## orthorhombic Fe8Co16NO2 (Imm2)
ML-r2SCAN meta-GGA results
largest local spin moment inside an integration sphere: 3.01 μB

## orthorhombic Hf-Fe-Ru compound Hf4FeRu3 (Pmmm)
ML-r2SCAN meta-GGA results
unscreened plasma energy (minimum over polarisation directions): 3.53 eV

## C24H32I2N8O2Pt (P-1)
ML-r2SCAN+rVV10 results
SOC-corrected formation energy: -0.11 eV atom⁻¹

## rhombohedral SrCa2PdSb6B2 (R-3m)
ML-r2SCAN meta-GGA results
CIELAB lightness L*: 73.6

## tetragonal Hf4Mn6Cr3CuPt2 (P4mm)
ML-r2SCAN meta-GGA results
volume per atom: 15.6 Å^3/atom

## tetragonal radium aluminum oxide Ra12Al14O33 (I-4)
ML-r2SCAN meta-GGA results
electron effective mass for density of states calculations: 0.40 m₀

## trigonal Li-Ba-Bi compound Li7BaBi (P3m1)
ML-r2SCAN meta-GGA results
reflectivity for light of wavelength 650 nm: 52.8 %

## triclinic Cs2Ge5Ir2Se2S8 (P-1)
ML-r2SCAN meta-GGA results
hole DOS effective mass: 2.88 m₀

## cubic Ge3P4 (P-43m), Se-for-P substitution (SeP)
ML-HSE06 hybrid DFT results
remark: further charges may be stable
acceptor level (0/−1) below E_c: 0.01 eV

## tetragonal EuBeAsF (P4/nmm)
ML-r2SCAN meta-GGA results
vibrational free energy at 298 K: 1 meV/atom

## rhombohedral Hf-Pt-Al compound Hf2PtAl3 (R-3m)
ML-r2SCAN meta-GGA results
estimated band gap with SOC: 0.00 eV

## cubic cesium strontium chloride CsSrCl3 (Pm-3m)
ML-r2SCAN+rVV10 shifted to the HSE06 gap results
optical constant n at 589 nm: 1.63

## rhombohedral La-In-Zn-Al compound LaIn4Zn2Al (R-3m)
ML-r2SCAN meta-GGA results
imaginary part of the dielectric function at 633 nm: 29.4

## orthorhombic copper iron oxide Cu2FeO3 (Imm2)
ML-r2SCAN meta-GGA results
mass density: 5.52 g cm⁻³

## orthorhombic Ba-Pd-In compound Ba2Pd2In (Fdd2)
ML-r2SCAN meta-GGA results
reflectivity for light of wavelength 450 nm: 40.6 %

## monoclinic lithium neodymium ruthenium oxide LiNd2RuO6 (P2_1/c)
ML-r2SCAN meta-GGA results
Debye temperature Θ_D based on the mean phonon frequency ⟨ω⟩: 643 K

## Sc2Zn6GaBi3O18 (R3)
ML-r2SCAN+U results
effective mass of electrons along the crystallographic c axis: 0.35 m₀

## monoclinic calcium yttrium palladium silicide CaYPd5Si2 (P2/m)
ML-r2SCAN meta-GGA results
N(E_F): 0.408 per eV per atom

## tetragonal In (101)/hexagonal Y5Si3 (10-10) junction
ML-r2SCAN+rVV10 results
ΔΦ (In relative to Y5Si3): 1.08 eV

## orthorhombic Y-La-Ga compound YLaGa3 (Cmcm)
ML-r2SCAN meta-GGA results
C12: 40 GPa

## NaPd6Ag (P63/mmc)
ML-r2SCAN meta-GGA results
remark: probably metallic, and in good metals electrons carry most of the heat
minimal lattice thermal conductivity (k_min): 0.728 W/(m·K)

## trigonal nickel rhodium yttrium oxide NiRhYO6 (P-31c)
ML-r2SCAN+U shifted to the HSE06 gap results
direct absorption coefficient at 589 nm: 30.7 per μm

## rhombohedral Li3SiCl6 (R-3c)
ML-r2SCAN+U+rVV10 shifted to the HSE06 gap results
RI (long-wavelength limit): 1.78

## cubic zinc silicide ZnSi (P2_13)
ML-r2SCAN meta-GGA results
reflectance R (hν < E_g): 0.419